These calculated values have been blurred a little, so none is exact.

The approximate r2SCAN result for the metastable charge-state transition level (2+/+) referenced to the VBM of Zr on La's site next to interstitial H in hexagonal La2O3 (P-3m1) is 3.2 eV.
For Br interstitial migration in ordered crystalline InGaZnO<sub>4</sub> (-1 charge state) (remark: r2SCAN's barrier changed by -0.40 eV from the smaller supercell to the larger, so it may not be converged in the cell's size; In r2SCAN another form that isn't compact lies up to 0.2 eV below the one that the barrier counts from), the upper bound on the 3D migration barrier expected from approximate r2SCAN is about 3.8 eV.
Approximate HSE06 + SOC predicts the electron SBH shift for a-Ti<sub>0.50</sub>Ge<sub>0.50</sub>/Ge interface model 1 with P_Ge in plane 2 (site 2, 4 Ge in the first shell) to be -0.35 eV.
For V<sub>Si</sub>–B<sub>Si</sub> in zinc-blende SiGe (F-43m, compositionally ordered alloy) (remark: B_Si–v_Si can rearrange into a lower defect; B_Si(-1) can rearrange into a lower defect), the approximate HSE06 E<sub>bind</sub> (neutral defects, > 0 is attractive) is 0.31 eV.
The entry for the Al<sub>x</sub>Ga<sub>1−x</sub>N (x = 0.25)/In<sub>x</sub>Ga<sub>1−x</sub>N (x = 0.0625) heterojunction, (0001) orientation, at the in-plane lattice constant of Al<sub>0.75</sub>Ga<sub>0.25</sub>N records the approximate HSE06 + SOC conduction band lineup (In<sub>0.0625</sub>Ga<sub>0.9375</sub>N measured from Al<sub>0.25</sub>Ga<sub>0.75</sub>N) as about -0.7 eV.
What does approximate r2SCAN+rVV10 with HSE06 band edges give for the conduction band lineup (NiO measured from ZnSe) of cubic ZnSe (100) covered by rock-salt NiO (100)? 1.06 eV.
For Ge<sub>Al</sub>–C<sub>O</sub> in corundum (Al<sub>2</sub>O<sub>3</sub>) (remark: C_O–Ge_Al(+7) can rearrange into a lower defect; C_O–Ge_Al(+7) is lower with its parts further apart; C_O–Ge_Al(+7) may not be converged; C_O–Ge_Al(+5) may not be converged; the host may rearrange around C_O–Ge_Al(+7)), we find the approximate HSE06 charge-state transition level (7+/5+) under the CBM to be 8.02 eV.
The entry for B on C's site next to F on C's site in 4H-SiC (P63mc) records the approximate HSE06 E<sub>bind</sub> (Fermi energy at the valence band edge, > 0 is attractive) as about 0.91 eV.
Method: approximate r2SCAN; property: migration energy in the (0 0 1) plane; structure: Co migration by the interstitial mechanism in YOF (R-3m, rhombohedral, charge +1, unpaired electrons: 2) (remark: In r2SCAN the search met a form with two or more host atoms on other elements' sites, 1.6 eV under the path's top); value: 2.56 eV.
Note on P for Si in plane 4 (site 3, with 4 Si as neighbours) at a contact of amorphous Co0.50Si0.50 on Si, sample 2: electron SBH shift with approximate HSE06 (VASP, unrelaxed, k points: 4) is about -1.02 eV.
Density functional theory with approximate HSE06 puts the E<sub>bind</sub> (Fermi energy at mid-gap, > 0 is attractive) for Ga on Ge's site next to interstitial Li in diamond-cubic Ge (Fd-3m) at -0.1 eV.
